Machine-learning estimates, not calculations

We ran ML-predicted r2SCAN+rVV10 on LaCrO3(001) [Pnma]/BaTiO3(110) [P4mm] and found that its ideal work of separation (W_sep) is 3.12 J m⁻².
We ran ML-predicted r2SCAN+rVV10 on Pnma ZrPtGe(100) on P4/nmm ThOS(001) (remark: this method failed a lab check: work of separation) and found that its ideal work of separation (W_sep) is 1.9 J m⁻².
When YSe(100) [Fm-3m]/KO(010) [Cmce] is calculated with ML-predicted r2SCAN+rVV10 (remark: this method failed a lab check: work of separation), the ideal work of separation (W_sep) is 0.48 J m⁻².
When HfW2(111) [Fd-3m]/Ir(110) [Fm-3m] is calculated with ML-predicted r2SCAN+rVV10, the ideal work of separation (W_sep) is 6.22 J m⁻².
When FeAl3Si2(100) [Pbcn]/AlB2(10-12) [P6/mmm] is calculated with ML-predicted r2SCAN+rVV10, the ideal work of separation (W_sep) is 2.31 J m⁻².
When LaYO3(001) [Pnma]/NaLuS2(10-14) [R-3m] is calculated with ML-predicted r2SCAN+rVV10, the ideal work of separation (W_sep) is 1.13 J m⁻².
We ran ML-predicted r2SCAN+rVV10 on ZnTe(111)B [F-43m]/SrIn2P2(0001) [P6_3/mmc] and found that its ideal work of separation (W_sep) is 1.01 J m⁻².
When NdB6(111) [Pm-3m]/Cu3Au(111) [Pm-3m] is calculated with ML-predicted r2SCAN+rVV10, the ideal work of separation (W_sep) is 2.04 J m⁻².
When CuAu(001) [P4/mmm]/LiTa3O8(110) [C2/c] is calculated with ML-predicted r2SCAN+rVV10 (remark: this method failed a lab check: work of separation), the ideal work of separation (W_sep) is 0.91 J m⁻².
When ThRh3(100) [Pm-3m]/TiCoSb(110) [F-43m] is calculated with ML-predicted r2SCAN+rVV10 (remark: this method failed a lab check: work of separation), the ideal work of separation (W_sep) is 4.1 J m⁻².
We ran ML-predicted r2SCAN+rVV10 on Fm-3m Rh(111) on P42/mnm MgF2(100) (remark: this method failed a lab check: work of separation) and found that its ideal work of separation (W_sep) is 0.4 J m⁻².
When Nb(110) [Im-3m]/Hf2Si(101) [I4/mcm] is calculated with ML-predicted r2SCAN+rVV10, the ideal work of separation (W_sep) is 3.77 J m⁻².
We ran ML-predicted r2SCAN+rVV10 on Co(0001) [P6_3/mmc]/ZrNi3(0001) [P6_3/mmc] and found that its ideal work of separation (W_sep) is 4.08 J m⁻².
We ran ML-predicted r2SCAN+rVV10 on Sr2NI(10-14) [R-3m]/CdZnTe2(112) [P-4m2] [zincblende (110)] and found that its ideal work of separation (W_sep) is 0.63 J m⁻².
When Pt2Si(112) [I4/mmm]/SiGe(110) [F-43m] is calculated with ML-predicted r2SCAN+rVV10 (remark: this method failed a lab check: work of separation), the ideal work of separation (W_sep) is 2.89 J m⁻².
We ran ML-predicted r2SCAN+rVV10 on FeNi3(100) [Pm-3m]/BaCu2S2(001) [Pnma] (remark: this method failed a lab check: work of separation) and found that its ideal work of separation (W_sep) is 2.9 J m⁻².
We ran ML-predicted r2SCAN+rVV10 on Hf(0001) [P6_3/mmc]/MnPt(001) [P4/mmm] and found that its ideal work of separation (W_sep) is 4.43 J m⁻².
When AlP(100) [F-43m]/Xe(100) [Fm-3m] is calculated with ML-predicted r2SCAN+rVV10, the ideal work of separation (W_sep) is 0.18 J m⁻².
When Nb(110) [Im-3m]/GaSb(100) [F-43m] is calculated with ML-predicted r2SCAN+rVV10 (remark: this method failed a lab check: work of separation), the ideal work of separation (W_sep) is 2.55 J m⁻².
When P6/mmm ThNi2(0001) on R-3m Ti5Al2C3(0001) is calculated with ML-predicted r2SCAN+rVV10, the ideal work of separation (W_sep) is 4.74 J m⁻².
When Fm-3m CaF2(111) on R-3m Bi2Te3(0001) is calculated with ML-predicted r2SCAN+rVV10, the ideal work of separation (W_sep) is 0.2 J m⁻².
When P213 FeSi(100) on P-3m1 MgO2H2(0001) is calculated with ML-predicted r2SCAN+rVV10, the ideal work of separation (W_sep) is 0.46 J m⁻².
When Cu3TaSe4(100) [P-43m]/Ge(100) [Fd-3m] is calculated with ML-predicted r2SCAN+rVV10, the ideal work of separation (W_sep) is 0.7 J m⁻².
We ran ML-predicted r2SCAN+rVV10 on Au(001) on top of Ti-terminated 211 MAX-type Ti2GaC(0001) (remark: this method has passed no lab check, and failed one on pairs that react) and found that its separation work is 4.53 J m⁻².